Machine-learning estimates for known or invented materials

amorphous Co61B24Zr15 by ML-r2SCAN (remark: a learned potential made the glass) → density (d) 7.83 g/cm^3
Ni26IrPt4CuGe30BIn (Pm) by ML-r2SCAN → E_form -0.25 eV atom⁻¹
Pd3Sn deposited on zinc oxide (000-1) by ML-r2SCAN → interfacial energy 1.27 J/m2
beta-hafnium, dilute Rh dopant by ML-r2SCAN → solution energy E_sol (elemental solute reference) -0.82 eV
TlNb3O8 (Cmm2), single Nb ↔ Tl site swap, charge: 0 by ML-r2SCAN → ΔE for site exchange of a nearby atom pair 3.75 eV
a-Zr0.6Nb0.4O2.2 on top of InGaAs2 by ML-r²SCAN with hybrid band edges (remark: a learned potential made the glass; this method failed a lab check) → electron barrier from InGaAs2 into Zr0.6Nb0.4O2.2 1.80 eV
In-Te-O glass (cation ratio In:Te = 87:13) by ML-r2SCAN (remark: a learned potential made the glass) → ε_s 16.7
Te-Ge-Ga glass (29 at.% Ge and 8 at.% Ga, balance Te) by an ML model of a learned potential → mass per unit volume 5.30 g/cm^3
Zn2TiO3 (P-6m2), (30-31) surface by an ML model of the study of adsorption in HSE06 (starting from r²SCAN's structures) → DFT-HSE06 adsorption energy of atomic hydrogen -0.36 eV
In0.25Al0.125Ga0.625N–AlGaN (Al fraction 0.625) heterointerface grown on GaN(0001) by ML-HSE06 with spin–orbit coupling (remark: this method failed a lab check) → electron barrier from In0.25Al0.125Ga0.625N into Al0.625Ga0.375N 1.27 eV
Sr3MnN3 (P6_3/m) by ML-r2SCAN → elastic shear modulus 35.8 GPa
Fm-3m ScSb(100) on P-3m1 HfS2(0001) by ML-r²SCAN+rVV10 with HSE06 band edges (remark: this method failed a lab check) → n-SBH 0.18 eV
K2TiOS2 (P2_1/c), single K ↔ S site swap, charge: 0 by ML-r2SCAN → ΔE for site exchange of a nearby atom pair 3.94 eV
aluminum orthophosphate (P3_121), N_{O} by ML-r²SCAN with HSE06 band edges (remark: further charges may be stable) → (-/0) thermodynamic transition level above the valence band edge 3.68 eV
ordered Rb0.5Na0.5MoO2 (C2/m) by ML-PBEsol+U → ε_s 10.0
nickel ditelluride contact to single-layer molybdenum diselenide by ML-r²SCAN+rVV10 → unrelaxed work of adhesion 0.30 J/m2
WPO4 (Cmcm) by ML-r2SCAN → predicted energy gap 1.86 eV
silver(111) contact to single-layer germanium monosulfide by ML-r²SCAN+rVV10 → unrelaxed work of adhesion 0.81 J/m2
Se-Ge-Si glass (34 at.% Ge and 28 at.% Si, balance Se) by ML-r2SCAN (remark: a learned potential made the glass) → ε_s 13.8
Ac2H3As3O9 (Pnma), (101) surface by ML-r2SCAN → surface energy σ 0.38 J/m2
ScZn3Ir14Ru7Pt15Rh7 (P2/m) by ML-r2SCAN → intrinsic resistivity at 300 K 21.9 μΩ·cm
HfTaFe2 (Fm-3m) by ML-r²SCAN, quasi-harmonic to first order → mean linear thermal expansion coefficient at 300 K from r2SCAN 7.2 ppm/°C
Fm-3m Au(111) on Ibam SiSe2(100) by ML-r²SCAN+rVV10 with HSE06 band edges (remark: this method failed a lab check) → n-SBH 0.75 eV
amorphous Se36Si64 by ML-HSE06 (remark: a learned potential made the glass) → predicted bandgap without tail states 2.24 eV